Estimates for ideal, clean interfaces

Formula & Method & Remark & Result \\
\hline
Cmcm NiB(110) on Pm-3m ScAl3(100) & ML-predicted r2SCAN+rVV10 & - & work of interfacial separation 3.8 J m⁻² \\
Pm-3m RuAl(110) on Fd-3m ScNi2(110) & ML-predicted r2SCAN+rVV10 & - & work of interfacial separation 4.3 J m⁻² \\
Ni3Sn4(100)/BaZrN2(001) interface & ML-predicted r2SCAN+rVV10 & this method failed a lab check: work of separation & work of interfacial separation 2 J m⁻² \\
P63/mmc V2AlC(0001) on Pnma PdGe(011) & ML-predicted r2SCAN+rVV10 & - & work of interfacial separation 3.4 J m⁻² \\
cubic CdS(100)/Ga2Te5(121) interface & ML-predicted r2SCAN+rVV10 & - & work of interfacial separation 0.5 J m⁻² \\
Ba(110) coating on Co-ended FeSi-type CoSi(111) & ML-predicted r2SCAN+rVV10 & this method has passed no lab check, and failed one on pairs that react & work of separation (WoS) 2.2 J m⁻² \\
RbF(100)/AgScSe2(10-10) interface & ML-predicted r2SCAN+rVV10 & - & work of interfacial separation 0.2 J m⁻² \\
NiTe2(0001)/K(110) interface & ML-predicted r2SCAN+rVV10 & - & work of interfacial separation 0.8 J m⁻² \\
Zr2Ni(211)/Bi(01-12) interface & ML-predicted r2SCAN+rVV10 & - & work of interfacial separation 2.5 J m⁻² \\
AgAuF4(100)/CaGeN2(001) interface & ML-predicted r2SCAN+rVV10 & - & work of interfacial separation 2.2 J m⁻² \\
P6/mmm LaGa2(0001) on Pa-3 PdAs2(111) & ML-predicted r2SCAN+rVV10 & - & work of interfacial separation 3.3 J m⁻² \\
Fd-3m LaNi2(100) on Pm-3n Nb3Te(110) & ML-predicted r2SCAN+rVV10 & - & work of interfacial separation 3.7 J m⁻² \\
Cmcm TaB(111) on I4/mcm Zr2Si(101) & ML-predicted r2SCAN+rVV10 & - & work of interfacial separation 4 J m⁻² \\
Ni5Ge3(110)/TaB(001) interface & ML-predicted r2SCAN+rVV10 & - & work of interfacial separation 4.6 J m⁻² \\
PaAs2(001)/ZnV2O6(001) interface & ML-predicted r2SCAN+rVV10 & this method failed a lab check: work of separation & work of interfacial separation 1.2 J m⁻² \\
BeTe(111)B/SrMg2Bi2(0001) interface & ML-predicted r2SCAN+rVV10 & - & work of interfacial separation 0.8 J m⁻² \\